Estimates, from a fitted model

# ML-estimated formation enthalpy [eV per atom]; ML-estimated average volume per atom [Å³]; ML-estimated melting temperature T_m [K]; ML-estimated bulk modulus [GPa]
HClO4 (space group Pnma), -0.26 12.52 250 13.2
CaCu4.1Ag0.9, -0.14 15.67 1200 94
CaH4Br2S2 (space group Pbcn), -0.9 20.0 490 14.5
TlClO, -0.9 20.0 890 41.9
HgS2 (mercury sulfide), -0.17 22.1 820 46.2
KLa3Nb3NO15, -3.0 14.20 1700 101
CeErO3 (cerium erbium oxide), -3.9 14.77 2500 147
Al-Co compound Al3Co, -0.40 14.29 1400 121
Cs3BH6, -0.36 21.2 660 11.5
Rb4Tl3Cl7 (rubidium thallium chloride), -1.7 33.5 700 16.3
CoMo3C3 (cobalt molybdenum carbide), -0.15 10.41 2100 331
Y3S4 (yttrium sulfide), -2.4 21.6 2000 89
LiCoH2CO5, -1.5 8.85 840 60
SrLu2O4 (strontium lutetium oxide), -3.7 14.02 2500 128
LuCo5, -0.18 13.61 1700 136
CrAs2 (chromium arsenide), -0.22 16.08 1300 121
ZrI (zirconium iodide), -0.9 28.8 1500 40.2
KBrCl2, -1.2 30.3 410 10.9
OsI0.8Cl3.2 (space group Cmmm), -0.50 27.1 530 14.9
DyTlSeF2, -2.7 21.1 1300 54
LiBrO2 (space group P4_2/ncm), -0.8 15.06 560 24.5
InTeCl, -0.8 31.7 810 21.2
BrN, 0.23 28.0 240 7.5
VFeCl8 (vanadium iron chloride), -1.1 25.3 430 13.3